# Neural-network predictions

ML-r2SCAN+rVV10 run on melt-quenched amorphous Ni0.16Sb0.3Te0.54 (remark: a learned potential made the glass) finished: density = 5.93 g/cm³
ML-r2SCAN+U run on HgTa2O6 (P321) finished: estimated band gap = 3.04 eV
ML-r2SCAN+rVV10 run on In2GaTe3 (C2/m), (20-1) surface finished: ionization potential = 5.23 eV
ML-DFT-r2SCAN run on a-W0.65Nb0.35 (remark: a learned potential made the glass) finished: formation energy = 0.33 eV/atom